Approximate values from a learned model for materials that may not exist

compound  symmetry  functional  result
CoCu3Ga6  P3m1  ML-DFT (r2SCAN)  imaginary part of the dielectric constant due to interband transitions at 3 eV 20.4
In4CrAg  Cmmm  ML-DFT (r2SCAN)  imaginary part of the dielectric constant due to interband transitions at 1 eV 46.0
Sr2OGe  R3m  ML-r2SCAN+rVV10  mean imaginary dielectric constant ε₂ due to interband transitions at wavelengths of 800 to 2500 nm 7.2
Pmc2_1 AlGaN2 (100) [wurtzite (11-20)]/Pnma SrCaSi (100)  -  ML-r2SCAN+rVV10  shortest distance across the interface 2.37 angstrom